Machine-learning estimates, not calculations

Within surrogate r2SCAN+rVV10, a film of hexagonal Ta₃AlC₂(0001) on orthorhombic AlGaN₂(010) [wurtzite (10-10)] (remark: this method failed a lab check: work of separation) is found to have a W_sep of 4.02 J/m².